Machine-learning estimates, not calculations

zinc-blende ZnS (F-43m), O–Ti complex (O_S–Ti_Zn); surrogate HSE06; binding energy (positive if they attract) (O_S(0) + Ti_Zn(+1) → O_S–Ti_Zn(+1)): 0.33 eV
alpha-quartz silicon dioxide, vacancy–H complex (V_O–H_i); ML-HSE06; binding energy (positive if they attract) (v_O(0) + H_i(-1) → v_O–H_i(-1)): 0.18 eV
gallium(III) nitride, Cl–Ga complex (Cl_i–Ga_i); ML-predicted HSE06; binding energy (positive if they attract) (Cl_i(+1) + Ga_i(+1) → Cl_i–Ga_i(+2)): 1.22 eV
α-Al2O3 (R-3c), Be on Al's site next to Zr on Al's site; estimated HSE06; binding energy (positive if they attract) (Be_Al(+1) + Zr_Al(+1) → Be_Al–Zr_Al(+2)): 0.06 eV